Surrogate-model predictions

1. 4H-SiC, complex of As in place of one Si atom and Cl at a Si site: ML-HSE06 binding energy, neutral complex from neutral partners 1.43 eV
2. monoclinic ZrO2, 1NN complex of one Nb atom in place of a host Zr atom with one C atom in an interstitial position: surrogate HSE06 energy released by the reaction Nb_Zr(-1) + C_i(-2) → Nb_Zr–C_i(-3) 0.14 eV
3. zinc-blende InP, Mo_In-V_P complex: ML-predicted HSE06 binding energy (attraction positive) for Mo_In(+2) + v_P(+1) → Mo_In–v_P(+3) 0.06 eV
4. bixbyite In2O3, +3 state of interstitial Pd: ML-HSE06 kinetic barrier to long-range diffusion 1.22 eV
5. HfO2 (Pca21), O at an interstitial site directly beside the Be interstitial: estimated HSE06 (remark: shallow levels aren't counted) thermodynamic charge transition level (+2/0) from the valence band 1.8 eV
6. HfSiO4 (I41/amd), Ni interstitial and the Si monovacancy side by side: estimated HSE06 reaction energy gain for v_Si(-1) + Ni_i(+2) → v_Si–Ni_i(+1) 4.18 eV
7. zinc-blende GaAs (F-43m), complex of C substituting for Ga and an interstitial Li atom at nearest-neighbour separation: ML-predicted HSE06 (remark: shallow levels aren't counted) +2/0 level relative to the VBM 0.79 eV
8. alpha-Al2O3 (R-3c), Se on O's site next to interstitial vanadium (V, which isn't a vacancy): surrogate hybrid DFT (HSE06) association energy for Se_O^2+ + vanadium_i^3+ → (Se_O–vanadium_i)^5+ (energy released on pairing) -1.48 eV
9. alpha-GaN, Ti on Ga's site next to interstitial Cu: ML-HSE06 binding energy of the +1 complex 0.49 eV
10. wurtzite AlN, antimony at an aluminum site beside oxygen substituting for nitrogen: estimated HSE06 (remark: shallow levels aren't counted) -1/-3 charge-state transition energy above the VBM 5.56 eV
11. SnO2 (P42/mnm), interstitial iron diffusion, rutile, charge +1: ML-predicted r2SCAN migration barrier 0.23 eV
12. beta-Ga2O3 (C2/m), Si_Ga-Na_i complex: ML-estimated HSE06 energy gain upon Si_Ga(+1) + Na_i(+1) → Si_Ga–Na_i(+2) -0.39 eV
13. Hf0.5Zr0.5O2 in hafnia's polar orthorhombic form, with Hf and Zr in alternate (001) planes, Si replacing a Zr atom next to an O interstitial: ML-HSE06 defect-pair binding energy for Si_Zr(0) + O_i(0) → Si_Zr–O_i(0) 0.89 eV
14. Y2O3 (Ia-3), 0 state of Mg in interstitial configuration, bixbyite: ML-r2SCAN diffusion barrier 0.95 eV
15. zinc-blende ZnSe, Cl substituting for Se paired with Zr at a Zn site: ML-HSE06 fixed-charge binding energy (q = +2) -0.23 eV
16. diamond, Al on C's site next to interstitial Li: estimated HSE06 binding energy when E_F lies at the conduction band's bottom 0.96 eV